Estimated by a model fitted to DFT

According to estimated r²SCAN+rVV10, P42/mnm CrO2(110) on Pm-3m KMgF3(110) (remark: this method failed a lab check: work of separation) has a work of separation W_sep of 0.43 J/m^2. According to estimated r²SCAN+rVV10, perovskite KMgH3(100) covered by cubic CsCl(110) has a work of separation W_sep of 0.24 J/m^2. According to estimated r²SCAN+rVV10, cubic SrO(100) covered by α-B6O(01-12) has a work of separation W_sep of 1.66 J/m^2. According to estimated r²SCAN+rVV10, I4/mcm Cr5B3(001) on I4/mmm Sr3Ti2O7(001) (remark: this method failed a lab check: work of separation) has a work of separation W_sep of 1.71 J/m^2. According to estimated r²SCAN+rVV10, monoclinic Pd5B2(100) covered by hexagonal La(0001) has a work of separation W_sep of 3.36 J/m^2. At the estimated r²SCAN+rVV10 level, cubic NaCl(100) covered by cubic K2SiF6(111) shows a work of separation W_sep of 0.21 J/m^2. According to estimated r²SCAN+rVV10, hexagonal CaIn2P2(10-10) covered by rhombohedral RbDyS2(10-14) has a work of separation W_sep of 0.73 J/m^2. According to estimated r²SCAN+rVV10, orthorhombic Ag2SiO3(010) covered by hexagonal NbAu2(10-11) (remark: this method failed a lab check: work of separation) has a work of separation W_sep of 2.58 J/m^2. According to estimated r²SCAN+rVV10, P42/mnm CoGa3(111) on Fm-3m SnTe(111) (remark: this method failed a lab check: work of separation) has a work of separation W_sep of 1.12 J/m^2. According to estimated r²SCAN+rVV10, spinel Ag2MoO4(110) covered by CsCl-type NdCd(110) (remark: this method failed a lab check: work of separation) has a work of separation W_sep of 2.81 J/m^2. At the estimated r²SCAN+rVV10 level, L12 Ni3Si(110) covered by TiSi2(111) [Fddd] shows a work of separation W_sep of 4.48 J/m^2. According to estimated r²SCAN+rVV10, P4/mmm PdHg(101) on Fd-3m HfW2(110) has a work of separation W_sep of 3.48 J/m^2. At the estimated r²SCAN+rVV10 level, Ru(0001) on C(001) (diamond structure) (remark: this method failed its lab check) shows a work of separation W_sep of 3.98 J/m^2. According to estimated r²SCAN+rVV10, WC-type ZrTe(10-10) covered by cubic PtSn2(111) has a work of separation W_sep of 0.59 J/m^2. According to estimated r²SCAN+rVV10, palmierite-type Sr3V2O8(0001) covered by fcc Au(111) (remark: this method failed a lab check: work of separation) has a work of separation W_sep of 0.57 J/m^2. According to estimated r²SCAN+rVV10, cubic BaMoO3(110) covered by hexagonal Ta3AlC2(0001) has a work of separation W_sep of 2.68 J/m^2. At the estimated r²SCAN+rVV10 level, P6/mmm MgB2(0001) on I41md NbAs(101) shows a work of separation W_sep of 3.59 J/m^2. According to estimated r²SCAN+rVV10, orthorhombic In4Se3(010) covered by α-Al(111) (remark: this method failed a lab check: work of separation) has a work of separation W_sep of 0.41 J/m^2. At the estimated r²SCAN+rVV10 level, P4/nmm LaSF(001) on Pm-3m RbGeI3(100) shows a work of separation W_sep of 0.39 J/m^2. At the estimated r²SCAN+rVV10 level, Pt3Sn(111) on top of TaN(11−20) (ε-TaN type) (remark: this method has passed no lab check, and failed one on pairs that react) shows a work of separation W_sep of 1.46 J/m^2. According to estimated r²SCAN+rVV10, rhombohedral BiAlO3(11-20) covered by antiperovskite Sr3BiN(110) has a work of separation W_sep of 1.65 J/m^2. According to estimated r²SCAN+rVV10, rhombohedral LaAlO3(01-12) covered by cubic BN(110) has a work of separation W_sep of 1.3 J/m^2. At the estimated r²SCAN+rVV10 level, La(001) on top of CrB-type VB(101) (remark: this method has passed no lab check, and failed one on pairs that react) shows a work of separation W_sep of 2.8 J/m^2. According to estimated r²SCAN+rVV10, hexagonal ZnO(0001)B covered by orthorhombic Ag2GeS3(010) has a work of separation W_sep of 1.12 J/m^2.